According to ML-r2SCAN+rVV10, monoclinic BaZn5Se2N8 (C2) (for T = 300 K) has an isotope-pure lattice thermal conductivity (LTC) of 5.6 W/m·K.
According to ML-DFT (r2SCAN), orthorhombic V2InSb8Au9 (Cmmm) has an ωp of 3.60 eV.
According to ML-r2SCAN with HSE06 band edges, Cr on Mg's site in MgZn3Se4 (P-43m) (remark: further charges may be stable) has a transition level ε(+/0) measured from the VBM of 0.92 eV.
According to ML-DFT (r2SCAN), the (0001) surface of Li2LaIrH8 (P-3) has an ionization potential (IP) of 5.05 eV.
According to ML-r2SCAN+rVV10, the AlB2 (10-11) (P6/mmm)/KI (110) (Fm-3m) interface (remark: this method failed a lab check) has an interfacial work of separation of 0.34 J/m^2.
According to ML-r2SCAN+U, Bi2ScPd3O8 (P-1) (remark: without LO-TO splitting) has a highest-frequency Γ mode without LO–TO splitting of 637 cm^-1.
At the ML-r2SCAN with HSE06 band edges level, an oxygen self-interstitial (O_i) in orthorhombic MgBe2O3 (Imm2) (remark: further charges may be stable) shows a transition level ε(+/0) measured from the VBM of 0.73 eV.
At the ML-HSEsol level, orthorhombic Cs2YAuBi2 (Ibam) shows an estimated band gap of 0.94 eV.